Surrogate-model predictions for real and hypothetical materials (not simulated directly):

Q: What does ML-r2SCAN+rVV10 with HSE06 band edges give for a Co(0001) coating on thortveitite-structured Y<sub>2</sub>Si<sub>2</sub>O<sub>7</sub>(111)?
A: The electron barrier is 2.46 eV.

Q: What does ML-r2SCAN+rVV10 with HSE06 band edges give for an Al(111) coating on ilmenite-structured MgTiO<sub>3</sub>(10−14)?
A: The electron barrier is 0.75 eV.

Task: estimate the ML-r2SCAN+rVV10 with HSE06 band edges result for a W(110) coating on thortveitite-structured Sc<sub>2</sub>Si<sub>2</sub>O<sub>7</sub>(110).
Answer: electron barrier 1.74 eV

Q: What does ML-r2SCAN+rVV10 with HSE06 band edges give for a Zn(0001) coating on zabuyelite-structured Li<sub>2</sub>CO<sub>3</sub>(001)?
A: The electron barrier is 3.57 eV.

Q: What does ML-r2SCAN+rVV10 with HSE06 band edges give for AgMg(110) on MgTiO3(10−14) (ilmenite structure)?
A: The electron barrier is 0.80 eV.

Task: estimate the ML-r2SCAN+rVV10 with HSE06 band edges result for a Pt(001) coating on SiO<sub>2</sub>(101) (α-cristobalite type).
Answer: electron barrier 4.62 eV

Q: What does ML-r2SCAN+rVV10 with HSE06 band edges give for a NiAl(110) coating on monazite-structured LaPO<sub>4</sub>(001)?
A: The electron barrier is 3.03 eV.

Task: estimate the ML-r2SCAN+rVV10 with HSE06 band edges result for Sn(100) on BaO-ended BaTiO3(001) (cubic perovskite structure).
Answer: electron barrier 1.17 eV

Q: What does ML-r2SCAN+rVV10 with HSE06 band edges give for an Ag(001) coating on β-YF3-structured YF<sub>3</sub>(111)?
A: The electron barrier is 4.05 eV.

Q: What does ML-r2SCAN+rVV10 with HSE06 band edges give for a Rh(001) coating on Ca-terminated orthorhombic perovskite-structured CaTiO<sub>3</sub>(010)?
A: The electron barrier is 1.25 eV.

Task: estimate the ML-r2SCAN+rVV10 with HSE06 band edges result for Pt(111) on YOF(0001) (rhombohedral oxyfluoride structure).
Answer: electron barrier 4.34 eV

Task: estimate the ML-r2SCAN+rVV10 with HSE06 band edges result for K(110) on MgF2(100) (rutile structure).
Answer: electron barrier 0.95 eV

Task: estimate the ML-r2SCAN+rVV10 with HSE06 band edges result for a Sn(100) coating on Sr-terminated orthorhombic perovskite-structured SrZrO<sub>3</sub>(010).
Answer: electron barrier 1.60 eV

Task: estimate the ML-r2SCAN+rVV10 with HSE06 band edges result for Pd(111) on SrO(001) (rock salt structure).
Answer: electron barrier 2.85 eV

Q: What does ML-r2SCAN+rVV10 with HSE06 band edges give for a V(110) coating on scheelite-structured CaMoO<sub>4</sub>(001)?
A: The electron barrier is 0.57 eV.

Q: What does ML-r2SCAN+rVV10 with HSE06 band edges give for Re(0001) on C(111) (diamond structure)?
A: The electron barrier is 4.06 eV.

Q: What does ML-r2SCAN+rVV10 with HSE06 band edges give for a Pt<sub>3</sub>Sn(111) coating on rock salt-structured LiCl(001)?
A: The electron barrier is 4.60 eV.

Q: What does ML-r2SCAN+rVV10 with HSE06 band edges give for Cr(110) on Li2SiO3(100) (lithium metasilicate structure)?
A: The electron barrier is 2.49 eV.

Q: What does ML-r2SCAN+rVV10 with HSE06 band edges give for Cr(110) on Zr-ended SrZrO3(010) (orthorhombic perovskite structure)?
A: The electron barrier is 1.39 eV.

Task: estimate the ML-r2SCAN+rVV10 with HSE06 band edges result for a Cd(0001) coating on orthorhombic perovskite-structured LaGaO<sub>3</sub>(010).
Answer: electron barrier 2.43 eV

Q: What does ML-r2SCAN+rVV10 with HSE06 band edges give for Cd(0001) on ZrO2(101) (tetragonal zirconia structure)?
A: The electron barrier is 1.18 eV.

Q: What does ML-r2SCAN+rVV10 with HSE06 band edges give for Tl(0001) on ScN(001) (rock salt structure)?
A: The electron barrier is -0.17 eV.

Q: What does ML-r2SCAN+rVV10 with HSE06 band edges give for Pt3Sn(111) on YF3(111) (β-YF3 structure)?
A: The electron barrier is 4.79 eV.

Task: estimate the ML-r2SCAN+rVV10 with HSE06 band edges result for Sb(0001) on Ca-ended CaZrO3(010) (orthorhombic perovskite structure).
Answer: electron barrier 3.28 eV

Q: What does ML-r2SCAN+rVV10 with HSE06 band edges give for Bi(0001) on LiTaO3(10−10) (lithium niobate structure)?
A: The electron barrier is 1.58 eV.

Task: estimate the ML-r2SCAN+rVV10 with HSE06 band edges result for a Sb(0001) coating on scheelite-structured LiYF<sub>4</sub>(101).
Answer: electron barrier 4.47 eV

Q: What does ML-r2SCAN+rVV10 with HSE06 band edges give for Sc(0001) on ThO2(111) (fluorite structure)?
A: The electron barrier is 1.27 eV.

Task: estimate the ML-r2SCAN+rVV10 with HSE06 band edges result for Ir(001) on SrO-ended SrTiO3(001) (cubic perovskite structure).
Answer: electron barrier 1.02 eV

Q: What does ML-r2SCAN+rVV10 with HSE06 band edges give for a Pb(001) coating on zircon-structured HfSiO<sub>4</sub>(101)?
A: The electron barrier is 3.62 eV.

Q: What does ML-r2SCAN+rVV10 with HSE06 band edges give for a Ga(010) coating on molybdite-structured MoO<sub>3</sub>(100)?
A: The electron barrier is 0.28 eV.

Q: What does ML-r2SCAN+rVV10 with HSE06 band edges give for a Ni(001) coating on scheelite-structured LiYF<sub>4</sub>(101)?
A: The electron barrier is 4.10 eV.

Q: What does ML-r2SCAN+rVV10 with HSE06 band edges give for a Co(0001) coating on wurtzite-structured GaN(11−20)?
A: The electron barrier is 1.21 eV.